Task: estimate the ML-r2SCAN result for La2Bi2Sn3O12 (space group Fmm2, no. 42).
Answer: bulk modulus B0 144 GPa

Task: estimate the ML model of a dielectric-dependent hybrid + SOC result for YScO3/BiGa0.75In0.25O3 on PrScO3(001) (remark: this method failed a lab check).
Answer: conduction band discontinuity ΔEc (positive if higher in BiGa0.75In0.25O3) -2.31 eV

Q: What does ML-r2SCAN give for a (001)-oriented surface of TeO3 (space group P212121, no. 19)?
A: The DFT-r2SCAN adsorption energy of atomic hydrogen is -1.97 eV.

Task: estimate the ML-r2SCAN result for ZrPt3 deposited on BeTe (001).
Answer: areal energy density of the interface 1.10 J m-2

Q: What does ML-r²SCAN+rVV10 with HSE06 band edges give for Ni3N (0001) on top of hexagonal Si3N4 (0001) (remark: this method failed a lab check)?
A: The electron barrier height is 4.36 eV.

Task: estimate the ML-r²SCAN+rVV10 result for a BaZrO3 (110)/tetragonal GeO2 (100) junction (remark: this method failed a lab check).
Answer: ideal work of separation (W_sep) 1.47 J m-2

Q: What does ML-r²SCAN and r²SCAN+rVV10 give for RhSbO3 (space group R-3)?
A: The static dielectric constant ε0 is 9.6.

Q: What does ML-HSE06 give for W7PoO24 (space group P-1, no. 2)?
A: The ΔEf is -1.85 eV/atom.

Task: estimate the ML-r²SCAN with HSE06 band edges result for Nb(Ti) in SrTiSiO5 (space group C2/c, no. 15) (in the growth environment that most promotes this defect) (remark: further charges may be stable).
Answer: defect formation energy with EF halfway between the VBM and CBM -1.02 eV

Q: What does an ML model of the study of adsorption in HSE06+D4 (starting from r²SCAN's structures) give for the (102) surface of Zr2CuSb (space group P21/m)?
A: The E_ads of CO (HSE06+D4) is -2.37 eV.

Task: estimate the ML-r2SCAN result for the (10-10) surface of V3PtC2 (space group P63/mmc).
Answer: DFT-r2SCAN adsorption energy of atomic hydrogen -0.68 eV

Task: estimate the ML-r2SCAN result for a (001)-oriented surface of NiCuAl3 (space group P2/m, no. 10).
Answer: surface energy γ 1.66 J m-2

Q: What does ML-r²SCAN+rVV10 give for a (101)-oriented surface of CsSF5 (space group Pnma, no. 62)?
A: The surface energy γ is 0.19 J m-2.

Task: estimate the ML-HSE06 result for Cu3Zn2AsO6 (space group P-1, no. 2).
Answer: optical permittivity ε_opt 4.51

Q: What does ML-r²SCAN with HSE06 band edges give for ScCu2Ga deposited on c-BN (110) (remark: this method failed a lab check)?
A: The electron barrier height is 2.82 eV.

Task: estimate the ML-r2SCAN result for the palladium–gold anti-site defect pair in PdAgAu4 (space group C2/m, no. 12) (charge: 0).
Answer: formation energy of a close antisite pair 0.15 eV

Q: What does ML-r2SCAN give for neutral Vac(O) in NiGeO3 (space group R-3, no. 148) (O-rich limit)?
A: The defect formation energy is 4.87 eV.

Q: What does ML-r²SCAN+rVV10 give for amorphous Y78Zr15Si7 oxide (remark: a learned potential made the glass)?
A: The formation energy per atom (E_form) is -3.76 eV/atom.

Q: What does an ML model of a dielectric-dependent hybrid + SOC give for Ba0.5Sr0.5TiO3/SrHfO3 on PrScO3(001) (remark: this method failed a lab check)?
A: The conduction band discontinuity ΔEc (positive if higher in SrHfO3) is 2.30 eV.

Task: estimate the ML-r²SCAN+rVV10 result for the ScS2Cl bilayer (remark: this method failed a lab check).
Answer: work of adhesion (Wad) 0.253 J m-2

Task: estimate the ML-r²SCAN+rVV10 with HSE06 band edges result for NbN (100)/single-layer BiOCl (remark: this method failed a lab check).
Answer: electron barrier height -0.64 eV

Task: estimate the ML-r2SCAN result for Sn2Nb4Ge6Sb5Te (space group P4mm, no. 99).
Answer: shear modulus 75 GPa

Q: What does ML-HSE06 give for Si0.73Al0.27O1.093N0.514 glass (remark: a learned potential made the glass)?
A: The predicted band gap Eg including band-tail states is 4.73 eV.

Task: estimate the ML-r2SCAN result for Ac2MgO4 (space group Cmc21).
Answer: predicted band gap Eg 3.61 eV